{"compound": "monoclinic potassium barium rhenium nitride (KBa₂ReN₄)", "space_group": "P2₁", "method": "ML-r2SCAN", "volume per atom [A^3/atom]": 21.0}
{"compound": "Ba4Zn24IrPt7", "space_group": "C2/m", "method": "ML-r2SCAN", "volume per atom [A^3/atom]": 18.6}
{"compound": "trigonal Li-Cr compound Li₇Cr₂", "space_group": "P3̄m1", "method": "ML-r2SCAN", "volume per atom [A^3/atom]": 17.9}
{"compound": "hexagonal zirconium nickel silicide (Zr₂Ni₃Si)", "space_group": "P6₃/mmc", "method": "ML-r2SCAN", "volume per atom [A^3/atom]": 14.0}